Rough figures, taken from calculations and perturbed at random

At the approximate HSE06 level, Mg substituting for Hf next to Si in place of one Hf atom in monoclinic HfO2 (remark: the host may rearrange around Mg_Hf–Si_Hf(+1); a lower state of Mg_Hf–Si_Hf(+1) may be missing; the host may rearrange around Mg_Hf(+2)) shows a binding energy (positive if they attract) (Fermi level at the host's own trapped hole's level) of 0.66 eV. At the approximate HSE06 level, a complex of magnesium on the silicon site and substitutional titanium on the silicon sublattice in 4H-SiC (P63mc) shows a thermodynamic charge transition level (0/-1) from the valence band of 0.29 eV. According to approximate HSE06, Si substituting for Hf with the O monovacancy as its nearest neighbour in HfZrO4 (Pc) (an ordered alloy) has a 0/-1 thermodynamic level (from VBM) of 4.98 eV. At the approximate HSE06 level, Si substituting for Al paired with Hf occupying one Al site at nearest-neighbour distance in α-Al2O3 (remark: Hf_Al–Si_Al(-4) can rearrange into a lower defect; some electrons of Hf_Al–Si_Al(-4) may be the host's own) shows a -2/-4 thermodynamic level (from VBM) of 7.84 eV.